These notes report only estimates from a machine-learned model of what the named methods would give, not calculations or measurements. Some random noise has been added.

As for one Zr atom in an interstitial position at the plane of contact between HfGe and silicon(110) (remark: an idealized interface), the segregation energy (negative when the best interface site is more stable than a site inside the semiconductor) with ML-predicted r2SCAN comes out at -3.54 eV.
Note that the ML-predicted HSE06 E_b (positive means attraction) for neutral pair from neutral constituents for a fluorine–carbon defect pair (F_As–C_i) in CuAu-type In0.5Ga0.5As (an ordered alloy) is 1.86 eV.
Going by ML-predicted HSE06, the binding energy of the complex for neutral pair from neutral constituents (positive if bound) for Co_Si–Cr_Si in diamond cubic Si should be 1.2 eV.
The work of adhesion (energy per area to part the interface into relaxed surfaces, leaving the impurity where the energy is lower) that ML-predicted r2SCAN assigns to the platinum(001)/rutile-type ruthenium dioxide (100) interface after the addition of 0.45 ML of O (remark: not checked against measurements) is 1.5 J/m².
ML-predicted r2SCAN puts the segregation energy per atom (most stable interface position minus a position inside the semiconductor) for niobium nitride on silicon(100) with a single Cr interstitial at the interface (remark: an idealized interface) at -1.63 eV.
Within the ML-predicted HSE06 approximation, the binding energy (positive if they attract) (between neutral defects) for a Ca atom occupying a B lattice site paired with the Nb interstitial in h-boron nitride (P6_3/mmc) takes the value 6.1 eV.
